# Approximate values from a learned model for materials that may not exist (not simulated directly)

formula; symmetry; system; method; VBM depth below vacuum [eV]
(113) Fe2CdTi4Li6Te13 surface; #99; -; ML-r2SCAN; 4.56
(0001) CdTl2Se2 surface; #166; -; ML-r2SCAN; 3.78
(121) Zn6Te5Se4S3 surface; #46; -; ML-r²SCAN+rVV10; 5.34
(110) HgRb2O2 surface; #139; -; ML-r2SCAN; 4.05
Cr4SiO8; C2/m; (10-1) surface; ML-r2SCAN; 5.38
Al2SiO5; Cmcm; (011) surface; ML-r²SCAN+rVV10; 7.45
(001) Lu3Si2O6Cl5 surface; #12; -; ML-r2SCAN; 8.06
(11-20) Zn7BaO8 surface; #156; -; ML-r2SCAN; 5.23
(130) RbH3Se2 surface; #36; -; ML-r²SCAN+rVV10; 5.20
(001) Hf3N4 surface; #62; -; ML-r2SCAN; 5.67
(01-12) AlCuSe2 surface; #166; -; ML-r2SCAN; 5.65
(110) CaGeN2 surface; #122; -; ML-r2SCAN; 4.46